1. Mo3Os on diamond(001): ML-r²SCAN with HSE06 band edges (remark: this method failed a lab check) n-type Schottky barrier 4.12 eV